Estimated by a model fitted to DFT

At the surrogate r2SCAN level, interstitial In atoms in charge state +3 in cuprite Cu2O shows a migration enthalpy of 0.59 eV. At the ML-predicted HSE06 level, the O_Si-Sb_Si complex in silicon (remark: shallow levels aren't counted) shows a transition level above valence band (0/-1) of 1.1 eV. According to ML-HSE06, Al on In's site next to Sn on In's site in crystalline InGaZnO4, with Ga and Zn ordered in rows has an equilibrium binding energy at the conduction band's bottom of -0.05 eV. According to surrogate HSE06, the Ta_Hf-W_Hf complex in monoclinic HfO2 has a binding energy associated with Ta_Hf(+1) + W_Hf(+1) → Ta_Hf–W_Hf(+2) of -0.12 eV. According to surrogate HSE06, a nearest-neighbor pair of substitutional Zn on the Sn sublattice and substitutional C on the O sublattice in rutile SnO2 (space group P42/mnm) (remark: shallow levels aren't counted) has a +2/0 thermodynamic level (from VBM) of 2.48 eV. At the surrogate HSE06 level, a nearest-neighbor pair of a Fe interstitial and a Cd atom occupying a B site in hexagonal BN (remark: shallow levels aren't counted) shows a ε(0/-1) above the valence band maximum of 4.6 eV. At the estimated HSE06 level, substitutional arsenic on the germanium sublattice paired with a lithium interstitial in diamond-cubic Ge (space group Fd-3m) shows a neutral binding energy of 0.05 eV. According to ML-estimated HSE06, a complex of As on the Hf site and Ta replacing a Si atom in zircon-type HfSiO4 has an equilibrium binding energy at the valence band's top of 0.23 eV. According to ML-predicted HSE06, La occupying one Ge site next to substitutional P on the Ge site in SiGe, ordered as zinc blende (the real alloy is random) (remark: shallow levels aren't counted) has a +1/0 level, VBM-referenced of 0.29 eV. According to surrogate HSE06, the Ge_Si substitutional defect with Sb on the C sublattice as its nearest neighbour in 4H-SiC (space group P63mc) has a binding energy, neutral complex from neutral partners of -0.14 eV. At the ML-estimated HSE06 level, a rhenium-on-gallium substitution neighboring interstitial vanadium in 3C-gallium phosphide shows a pairing energy (neutral pair from neutral constituents, positive if bound) of 1.1 eV. According to ML-predicted r2SCAN, interstitial Pd atoms with charge +2 in orthorhombic YF3 has an energy barrier for diffusion (excluding formation) of 1.79 eV.